Task: estimate the ML model of the study of a defect (r2SCAN, against HSE06's band edges) result for a W-on-Ge substitution in GeIn2MgN4 (I-42m) (remark: further charges may be stable).
Answer: ΔEf of the defect at midgap under optimal growth conditions for its formation -0.7 eV

Task: estimate the ML-r2SCAN+rVV10 with HSE06 band edges result for a Zr5Te6(10-11) contact to MgSiAs2(101) (remark: this method failed a lab check).
Answer: n-type Schottky barrier height 0.8 eV

Task: estimate the ML-HSE06 hybrid DFT result for Ba3O9Ti2Y (P-3m1).
Answer: predicted band gap 0.0 eV

Q: What does ML-PBEsol + spin-orbit coupling give for LaNiZn3 (Pbcm)?
A: The ρ(300 K) is 64 micro-ohm cm.

Task: estimate the ML-r2SCANh result for LiCuF3 (P1) (remark: without LO-TO splitting).
Answer: highest optical phonon frequency at Γ 558 cm^-1

Task: estimate the ML-r2SCAN meta-GGA result for Al2Ba4CuO11Y2 (I-42m) (remark: without LO-TO splitting).
Answer: highest optical phonon frequency at Γ 803 cm^-1

Q: What does ML-r2SCAN+rVV10 give for AsCuInO5 (C2/c)?
A: The predicted band gap is 1.4 eV.

Task: estimate the ML-r2SCAN meta-GGA result for Au3Sc4Zn (R-3m).
Answer: modulus of elasticity in shear 41 GPa

Q: What does ML-r2SCAN meta-GGA give for rhenium in aluminum at 750 K?
A: The free energy change per solute atom on segregation from the bulk to grain boundaries is -0.3 eV.

Task: estimate the ML model of a dielectric-dependent hybrid + spin-orbit coupling result for β-Ga2O3/β-AlGaO3 on β-In0.25Ga1.75O3(010) (remark: this method failed a lab check).
Answer: hole barrier from the first layer into the second layer 0.0 eV

Q: What does ML-r2SCAN+rVV10 give for B2O6SrTi (P-31c)?
A: The modulus of elasticity in shear is 53 GPa.

Q: What does ML-r2SCAN meta-GGA give for InNiY (P-62m)?
A: The ρ(300 K) is 48 micro-ohm cm.

Task: estimate the ML-r2SCAN meta-GGA result for the (001) facet of BaNSbSr2 (P4/mmm).
Answer: E_vac − EF 1.9 eV

Task: estimate the ML-r2SCAN+rVV10 result for B2TeO5 (C2/c).
Answer: compression modulus 25 GPa

Task: estimate the ML-DFT (PBEsol) result for LiMn2Pd3 (Pmmm).
Answer: ρ(300 K) 13 micro-ohm cm

Task: estimate the ML-r2SCAN+rVV10 result for the Sn(100)/rutile-structured IrO2(100) interface (remark: this method failed a lab check).
Answer: work of separation W_sep 2.4 J/m^2